Output of a DFT surrogate for possibly hypothetical materials (not first-principles results):

[ML-DFT (r2SCAN)] Pt₂Ga₃/c-BN(110) Schottky contact: specific interface energy γi = 3.70 J/m^2
[ML-DFT (r2SCAN)] TaC on InGaAs2(001): specific interface energy γi = 1.28 J/m^2
[ML-DFT (r2SCAN)] V5Si3 on β-Ga2O3(100): specific interface energy γi = 1.01 J/m^2
[ML-DFT (r2SCAN)] ZrGe₂/AlGaAs₂(001) Schottky contact: specific interface energy γi = 0.17 J/m^2
[ML-DFT (r2SCAN)] HfNi₂Ga/Si(111) Schottky contact: specific interface energy γi = 0.01 J/m^2
[ML-DFT (r2SCAN)] TaPt₃/AlN(0001) Schottky contact: specific interface energy γi = 2.24 J/m^2
[ML-DFT (r2SCAN)] NiGa/ZnS(001) Schottky contact: specific interface energy γi = 1.04 J/m^2
[ML-DFT (r2SCAN)] Yb₃Ge₅/GaSb(100) Schottky contact: specific interface energy γi = 0.33 J/m^2
[ML-DFT (r2SCAN)] VSi2 on CdS(0001): specific interface energy γi = 1.34 J/m^2
[ML-DFT (r2SCAN)] CaAu₅/CdTe(001) Schottky contact: specific interface energy γi = -0.09 J/m^2
[ML-DFT (r2SCAN)] LaPd₃/Ga₂AsSb(110) Schottky contact: specific interface energy γi = -0.07 J/m^2
[ML-DFT (r2SCAN)] Nb5Si3 on Ga2AsP(110): specific interface energy γi = 1.18 J/m^2
[ML-DFT (r2SCAN)] Li on AlP(001): specific interface energy γi = -1.59 J/m^2
[ML-DFT (r2SCAN)] Hf₅Si₃/AlSb(110) Schottky contact: specific interface energy γi = 1.03 J/m^2
[ML-DFT (r2SCAN)] ScAs/4H-SiC(0001) Schottky contact: specific interface energy γi = 2.02 J/m^2
[ML-DFT (r2SCAN)] ScNi on AlSb(110): specific interface energy γi = -0.06 J/m^2
[ML-DFT (r2SCAN)] NbRh/AlGaN₂(0001) Schottky contact: specific interface energy γi = 0.65 J/m^2
[ML-DFT (r2SCAN)] Ti₂Pd/c-BN(001) Schottky contact: specific interface energy γi = 2.29 J/m^2
[ML-DFT (r2SCAN)] Hf2Ni on diamond(111): specific interface energy γi = 2.41 J/m^2
[ML-DFT (r2SCAN)] Pt₂Sn₃/ZnO(0001) Schottky contact: specific interface energy γi = 1.16 J/m^2
[ML-DFT (r2SCAN)] ErAs/4H-SiC(0001̄) Schottky contact: specific interface energy γi = 2.30 J/m^2
[ML-DFT (r2SCAN)] ScPd₂Ga/Si(111) Schottky contact: specific interface energy γi = 0.19 J/m^2
[ML-DFT (r2SCAN)] CrB/ZnO(0001̄) Schottky contact: specific interface energy γi = 1.24 J/m^2
[ML-DFT (r2SCAN)] IrGa/6H-SiC(0001) Schottky contact: specific interface energy γi = 0.98 J/m^2